| Formula | Method | Grain boundary segregation free energy [eV] |
|---|---|---|
| Pt alloyed with Au (T = 850 K) | ML-r2SCAN | -0.14 |
| Ta alloyed with La (T = 750 K) | ML-r2SCAN | -1.32 |
| Te in Cu at 400 K | ML-r2SCAN | -0.97 |
| Al alloyed with Ca (T = 650 K) | ML-r2SCAN | -1.08 |